Estimates, from a fitted model

For each compound: ML-estimated Debye characteristic temperature [K]; ML-estimated bulk modulus B [GPa]; ML-estimated shear modulus μ [GPa]; ML-estimated highest phonon frequency [wavenumbers]; ML-estimated atomic volume Ω [Å³ per atom]
Tm2Cu2Pd | 214, 92, 27.8, 202, 18.81
LaAl13 | 439, 77, 41.0, 354, 18.50
V2CdP4O10.5S3.5 | 380, 56, 29.6, 1112, 14.60
cubic EuZn20Ir2 [Fd-3m] | 299, 98, 47.7, 267, 15.59
Li0.88Nb3O0.2N3.8 | 545, 260, 150, 686, 10.24
NdSbPt | 239, 111, 45.4, 160, 24.0
NaBi2Si | 140, 32.8, 12.3, 313, 29.0
Al3RhTe4 | 216, 43.1, 20.8, 376, 28.0
Sr6Zn5SiW3O22 | 370, 111, 45.1, 954, 13.11
AuGePt | 195, 163, 32.7, 214, 16.21
Ag0.098Pr0.882Sb0.81Te1.21 | 215, 56, 29.6, 165, 29.8
Ce3TmBi5 | 163, 62, 27.6, 159, 30.6
BaSi12Pt4 | 341, 136, 44.4, 430, 16.78
SmSi0.12B0.88Pt3 | 266, 182, 72, 521, 15.78
Fe0.63Mn0.37 | 433, 124, 76, 319, 12.17
GdCuGe | 304, 84, 49.7, 222, 19.59